Estimates for ideal, clean interfaces

{"formula": "tetragonal MnPd (101) deposited on antifluorite Mg2Si (111)", "xc": "estimated r2SCAN+rVV10", "remark": "this method failed a lab check: work of separation", "work per unit area to separate the interface into two free surfaces [J/m²]": 2.16}
{"formula": "film of Rh (001) on C49-type TiSi2 (001)", "xc": "estimated r2SCAN+rVV10", "remark": "this method has passed no lab check, and failed one on pairs that react", "reversible work per unit area to separate the interface into two free surfaces [J/m²]": 5.2}
{"formula": "tetragonal ZrAl3 (001) deposited on tetragonal YSi2 (001)", "xc": "estimated r2SCAN+rVV10", "work per unit area to separate the interface into two free surfaces [J/m²]": 3.19}
{"formula": "CsCl-type NdZn (111) deposited on ε-GaSe (0001)", "xc": "estimated r2SCAN+rVV10", "remark": "this method failed a lab check: work of separation", "work per unit area to separate the interface into two free surfaces [J/m²]": 1.32}
{"formula": "orthorhombic CoGe2 (111) deposited on rhombohedral KYS2 (0001)", "xc": "estimated r2SCAN+rVV10", "remark": "this method failed a lab check: work of separation", "work per unit area to separate the interface into two free surfaces [J/m²]": 0.31}
{"formula": "TiAl(101) on ScPO4(100) (zircon structure)", "xc": "estimated r2SCAN+rVV10", "remark": "this method failed a lab check: a work of adhesion's change between two substrates", "reversible work per unit area to separate the interface into two free surfaces [J/m²]": 0.88}
{"formula": "CsCl-type PrHg (111) deposited on hexagonal NbSe2 (0001)", "xc": "estimated r2SCAN+rVV10", "work per unit area to separate the interface into two free surfaces [J/m²]": 1.79}
{"formula": "rhombohedral SrCeN2 (10-14) deposited on cubic Y2Ti2O7 (100)", "xc": "estimated r2SCAN+rVV10", "work per unit area to separate the interface into two free surfaces [J/m²]": 1.28}
{"formula": "monoclinic Ba3As14 (011) deposited on zircon-type HfSiO4 (101)", "xc": "estimated r2SCAN+rVV10", "work per unit area to separate the interface into two free surfaces [J/m²]": 0.55}
{"formula": "trigonal PtSe2 (0001) deposited on α-AlAsO4 (0001)", "xc": "estimated r2SCAN+rVV10", "remark": "this method failed a lab check: work of separation", "work per unit area to separate the interface into two free surfaces [J/m²]": 0.37}
{"formula": "cubic ZrN (100) deposited on hexagonal MgTe (10-10)", "xc": "estimated r2SCAN+rVV10", "remark": "this method failed a lab check: work of separation", "work per unit area to separate the interface into two free surfaces [J/m²]": 0.72}
{"formula": "hexagonal Tm (0001) deposited on pyrite-type PdSb2 (110)", "xc": "estimated r2SCAN+rVV10", "work per unit area to separate the interface into two free surfaces [J/m²]": 3.11}
{"formula": "orthorhombic PdP2O6 (010) deposited on orthorhombic Rb2P3 (111)", "xc": "estimated r2SCAN+rVV10", "work per unit area to separate the interface into two free surfaces [J/m²]": 1.09}
{"formula": "CsCl-type TbZn (100) deposited on cubic FeSi (100)", "xc": "estimated r2SCAN+rVV10", "remark": "this method failed a lab check: work of separation", "work per unit area to separate the interface into two free surfaces [J/m²]": 3.54}
{"formula": "tetragonal MoO2 (101) deposited on D022 NbGa3 (101)", "xc": "estimated r2SCAN+rVV10", "work per unit area to separate the interface into two free surfaces [J/m²]": 2.23}
{"formula": "orthorhombic Y3Ge4 (001) deposited on β-Mo2N (101)", "xc": "estimated r2SCAN+rVV10", "work per unit area to separate the interface into two free surfaces [J/m²]": 3.32}